Task: estimate the ML-r²SCAN+rVV10 result for Sr2ZnCdTe4 in R3m.
Answer: valence-band hole effective mass 0.73 m0

Task: estimate the ML-r²SCAN+rVV10 result for Cd(NH3)2Cl2 in P-421m.
Answer: valence-band hole effective mass 2.19 m0

Task: estimate the ML-r2SCAN result for LiCuCO3 in P1.
Answer: valence-band hole effective mass 4.6 m0

Task: estimate the ML-r²SCAN+rVV10 result for tetragonal Be3Zn2HgS6 in P4_2/nmc.
Answer: valence-band hole effective mass 0.88 m0

Q: What does ML-r2SCAN give for triclinic In3MoAu4Se4S4 in P1?
A: The valence-band hole effective mass is 2.06 m0.

Task: estimate the ML-r²SCAN+U+rVV10 result for trigonal FrBiMnCl6 in P312.
Answer: valence-band hole effective mass 15.6 m0

Q: What does ML-r2SCAN give for triclinic Y2Sc2Te2Se3S2 in P-1?
A: The valence-band hole effective mass is 0.56 m0.

Task: estimate the ML-r2SCAN result for monoclinic Hf2ON2 in P2_1/c.
Answer: valence-band hole effective mass 1.11 m0

Task: estimate the ML-r2SCAN result for rhombohedral Ag3Bi3NpS8 in R-3m.
Answer: valence-band hole effective mass 0.60 m0

Task: estimate the ML-r2SCAN result for tetragonal Na7Mg3ScTaN7 in P4_2/nmc.
Answer: valence-band hole effective mass 3.9 m0

Task: estimate the ML-r2SCAN result for Ge2Si2O7 in C2.
Answer: valence-band hole effective mass 4.3 m0

Q: What does ML-r²SCAN+rVV10 give for rhombohedral Tl2Pb(SeO4)2 in R-3m?
A: The valence-band hole effective mass is 2.60 m0.